Estimated by a model fitted to DFT

formula	functional	remark	work of separation W_sep [J m-2]
SrHg(111)/CoSi₂(111)	ML-predicted r²SCAN+rVV10	-	1.76
P63mc CdBr2(0001) on Pnma BaCu2Se2(101)	ML-predicted r²SCAN+rVV10	-	0.36
Fm-3m TaN(100) on P4132 Mo3Al2C(100)	ML-predicted r²SCAN+rVV10	-	3.97
Ta₂B(001)/NiO(100)	ML-predicted r²SCAN+rVV10	this method failed a lab check: work of separation	2.01
K(110) on top of β-NaFeO2-structured LiGaO₂(100)	ML-predicted r²SCAN+rVV10	this method failed a lab check: a work of adhesion's change between two substrates	1.14
Ni₃C(101̄4)/NdTe(100)	ML-predicted r²SCAN+rVV10	-	2.52
Pm-3m LaSn3(110) on Fm-3m Pd(111)	ML-predicted r²SCAN+rVV10	-	2.96
Ti₂AlC(0001)/ScB₂(0001)	ML-predicted r²SCAN+rVV10	-	8.54
NiAs(101̄1)/AlB2-type YSi₂(112̄0)	ML-predicted r²SCAN+rVV10	-	2.09
RuAl(100)/Cr₃C₂(001)	ML-predicted r²SCAN+rVV10	-	5.42
PdGe(011)/MoP(101̄0)	ML-predicted r²SCAN+rVV10	-	1.7
Bi₂Ru₂O₇(111)/Bi₄Se₃(0001)	ML-predicted r²SCAN+rVV10	-	0.67